Rough figures, taken from calculations and perturbed at random.

Approximate r2SCAN predicts the binding energy (positive = bound) for Mg_B′ + S_N^{•} -> (Mg_B–S_N)^{×} for the Mg–S complex (Mg_B–S_N) in boron nitride (F-43m, cubic) to be about 0.5 eV.
Q: What is the approximate r2SCAN diffusion barrier in the (1 0 0) plane (upper limit) for interstitial As diffusion in disilicon dinitride oxide (Cmc21, orthorhombic, orthorhombic, -1 charge state)? A: 3.52 eV.
[approximate r2SCAN] The ΔE_seg (Si0.5Ge0.5 bulk → interface) for a substitutional In impurity (Ge or Si site) at the Si0.5Ge0.5-on-Si(111) interface (0.65 x 10^14 cm^-2) (remark: the alloy is an ordered stand-in) is 0.0 eV.
The approximate HSE06 number for the binding energy (positive = bound) for neutral pair from neutral constituents of the P–O complex (P_C–O_i) in 4H-carborundum is about -0.09 eV.
Property: segregation energy ΔE_seg vs. bulk; system: As for Si in plane 4 (site 1, with 2 Ge and 2 Si as neighbours) at a contact of amorphous Ti0.50(Si,Ge)0.50 on Si0.5Ge0.5, wide sample 1; approximate r2SCAN (VASP, relaxed) value: about -0.96 eV.
Q: What is the approximate PBE0 (+1/0) level relative to the valence band maximum for interstitial F (F_i) in monoclinic zirconium oxide (P21/c, monoclinic) (remark: F_i(+1) can rearrange into a lower defect; the host may rearrange around F_i(0); F_i can rearrange into a lower defect)? A: 0.8 eV.
In approximate r2SCAN, the ΔE_seg (Si0.25Ge0.75 bulk → interface) associated with Sn in place of Ge or Si at the interface of Ge on Si0.25Ge0.75(001) (1.59×10¹⁴ per cm²) (remark: the alloy is an ordered stand-in) is about 0.0 eV.
The short answer is that the approximate r2SCAN activation barrier for 3D migration (upper bound) for vacancy-mediated S diffusion on the As sublattice in As2GaIn (P-4m2, tetragonal, ordered zinc-blende, +2 charge state) (remark: The search reached its limit of time before it had tried every likely hop, so a lower path is likelier than usual; The guest and the vacancy have formal charges of one sign, so they may repel, and be kept together only by the definition) is 2.67 eV.
Estimated (+1/−1) level relative to the valence band maximum for the Nb–O complex (Nb_Hf–O_i) in monoclinic hafnium dioxide (remark: Nb_Hf–O_i(+1) is lower with its parts further apart) (approximate HSE06): 1.42 eV.
Within the approximate r2SCAN approximation, the substitutional impurity energy in the bulk of the silicon, referenced to the principal interfacial site for B_Ge or B_Si at the Ge/Si(001) interface (1.69 x 10^14 cm^-2) takes the value about 0.3 eV.
